Values estimated by a neural network for known or invented materials (not calculations):

We ran ML-r²SCAN on Ti42CoSn7Sb15Au3 in P4/mmm and found that its visible transmittance T_vis at a film thickness of 10 nm is 27.7 %.